{"formula": "Sc3NbAu4Si4", "sg": "P-3m1", "case": "(0001) surface", "xc": "ML-r2SCAN", "E_vac − E_F [eV]": 4.16}
{"formula": "WTa8Hf7C16", "sg": "P-1", "case": "(-311) face", "xc": "ML-r2SCAN", "E_vac − E_F [eV]": 3.40}